Rough figures, taken from calculations and perturbed at random

β-Ga2O3, nearest-neighbor pair of Zn substituting for Ga and substitutional Si on the Ga sublattice | approximate HSE06 | E_B (neutral): 3.6 eV
zinc-blende SiGe in F-43m, As_Si substitutional defect in the first coordination shell of the B-on-Ge substitution, an ordered alloy | approximate HSE06 | binding energy (positive if they attract) (Fermi level at the valence band's top): 0.46 eV
monoclinic HfO2 in P21/c, complex of Sc substituting for Hf and a Ti atom occupying a Hf site | approximate HSE06 | binding energy of the 0 complex: -0.16 eV
rutile SnO2, complex of an Al atom occupying a Sn site and F replacing an O atom | approximate HSE06 | charge-conserving binding energy for Al_Sn(0) + F_O(+1) → Al_Sn–F_O(+1): 0.64 eV
wurtzite GaN, In_Ga-N_i pair | approximate HSE06 | complex binding energy for total charge +1: -0.3 eV
HfZrO4 in Pc, Si at a site normally held by Hf and C at a site normally held by O on neighbouring sites, an ordered alloy | approximate HSE06 | binding energy (positive if they attract) (between neutral defects): 2 eV
4H-SiC in P63mc, one B atom in place of a host Si atom directly beside P at a site normally held by C | approximate HSE06 (remark: B_Si–P_C(0) can rearrange into a lower defect) | fixed-charge binding energy for B_Si(-1) + P_C(+1) → B_Si–P_C(0): 1.97 eV
α-Al2O3 in R-3c, Ca on Al's site next to F on O's site | approximate HSE06 | binding energy in the neutral charge state: 7.63 eV
bixbyite In2O3, complex of substitutional fluorine on the oxygen sublattice and nitrogen in place of one oxygen atom | approximate HSE06 | binding energy (positive if they attract) (F_O(+1) + N_O(+3) → F_O–N_O(+4)): -1.2 eV
bromellite (BeO), nearest-neighbor pair of a hydrogen interstitial and a vacant beryllium site | approximate HSE06 | binding energy of the complex formed via v_Be(-2) + H_i(+1) → v_Be–H_i(-1): 3.25 eV
diamond cubic Si in Fd-3m, Sb substituting for Si and S at a site normally held by Si on neighbouring sites | approximate HSE06 | binding energy for S_Si(0) + Sb_Si(+1) → S_Si–Sb_Si(+1): 1.43 eV
m-ZrO2, Mg_Zr substitution beside chlorine in place of one oxygen atom | approximate HSE06 | pair binding energy for a Fermi level at mid-gap: 1.5 eV